Values estimated by a neural network for materials that may not exist:

Within ML-r²SCAN, NbTc2Al (No. 225) is found to have a transverse elastic wave velocity v_t of 3.2 km s⁻¹.
SrTiTeO5 (No. 2) was studied in ML-r2SCAN shifted to the HSE06 gap, where its estimated offset of the absorption onset above the band gap equals 0.17 eV.
The (0001) surface of CoSn(AlO3)2 (R-3) (from the bulk band edges) was studied in ML-r2SCAN+U, where its electron affinity (EA) equals 2.3 eV.
Within ML-r²SCAN, MgHf2Rh3 (P4/mmm) is found to have a C11 of 209 GPa.
IrSbSe4 (No. 12) was studied in ML-r2SCAN+rVV10 and r2SCAN, where its α_h equals 0.4.
Within ML-r²SCAN, CoAlGe (No. 129) is found to have a largest site-resolved magnetic moment of 0.6 μB.
Fluorine on the oxygen site (F_O) in Y2GeO5 (No. 15) (at the defect's most favorable μ limit) was studied in ML-r2SCAN with HSE06 band edges (remark: further charges may be stable), where its defect formation energy of the +1 charge state for E_F at the valence band edge equals -2.6 eV.
F on O's site in Ca4Ti2O7F2 (P2/m) (in the growth that favours it most) was studied in ML-r2SCAN with HSE06 band edges (remark: further charges may be stable), where its defect formation energy of the +1 charge state for E_F at the valence band edge equals -3.5 eV.